Output of a DFT surrogate (not calculations)

YCoIrO6 [P312, trigonal]
functional: ML-r2SCAN+U and HSE06
largest longitudinal piezoelectric modulus d: 1.7 pC/N

ZnInYSe2S2 [C2]
functional: ML-r²SCAN
largest longitudinal piezoelectric modulus d: 4.7 pC/N